ML-r2SCAN on a learned potential's paths gives yttrium diffusion via vacancies in Nb2Y5O12 in No. 12 (ion charge: 3, path: the easiest) an activation energy for migration of 2.98 eV.
ML-r2SCAN meta-GGA gives CeS3N5 in P212121 (at 300 K) a monoisotopic lattice thermal conductivity of 1.53 W/m·K.
ML-r2SCAN meta-GGA gives Zr5Ge3 on BP(001) an interfacial energy of 0.95 J/m^2.
ML-r2SCAN+U gives FeNb2GdO8 in No. 2 a conduction-band effective mass of 22.4 mₑ.
ML-HSE06 hybrid DFT predicts that antisite potassium on the oxygen sublattice in Ga3Cr9K6O34 in No. 2 (remark: further charges may be stable) has a charge-state transition level (0/-1) referenced to the VBM of 2.45 eV.
ML-r2SCAN meta-GGA gives BaNiLu4O8 in Pmc21 a Tr(κ_L)/3 of the isotopically pure material at room temperature (BTE, r2SCAN functional) of 3.3 W/m·K.
ML-r2SCAN+rVV10 with HSE06 band edges predicts that the single-layer BiOI/1T-TaSe2 interface (remark: this method failed a lab check) has an electron Schottky barrier of 0.20 eV.
ML-r2SCAN meta-GGA gives Cu3Pt4Cr in No. 123 an estimated E_gap of 0.00 eV.
ML-r2SCAN+rVV10, from the Fermi surface gives TlCoTe2 in No. 140 a mean free-carrier plasma frequency ω_pl of 1.31 eV.
ML-r2SCAN+U gives Fr2LiMnO4 in Cmc21 a formation energy from the elements of -1.83 eV atom⁻¹.
ML-r2SCAN meta-GGA gives HfSiAs in P4/nmm a plasma energy of 5.14 eV.
ML-r2SCAN+U predicts that WMoO6 in No. 1 has a low-frequency dielectric constant of 42.0.
an ML model of a dielectric-dependent hybrid + spin-orbit coupling predicts that the PbTiO3/Ba0.5Pb0.5SnO3 heterojunction on BiInO3(001) (remark: this method failed a lab check) has an E_c(Ba0.5Pb0.5SnO3) - E_c(PbTiO3) of -0.35 eV.
ML-r2SCAN+rVV10 with HSE06 band edges gives a vacant aluminum site in AlNaTe2 in No. 122 (at the allowed chemical potentials that minimize its formation energy) (remark: further charges may be stable) a formation energy with the Fermi level at midgap of 1.39 eV.
ML-RPBE predicts that the (100) surface of HgSe2 in Pbca has an adsorption energy of CO calculated with the RPBE functional of 0.05 eV.
ML-r2SCAN with HSE06 band edges gives potassium incorporated on the barium sublattice in BaGe2S3 in No. 92 (at the allowed chemical potentials that minimize its formation energy) (remark: further charges may be stable) a formation energy with the Fermi level at midgap of -0.18 eV.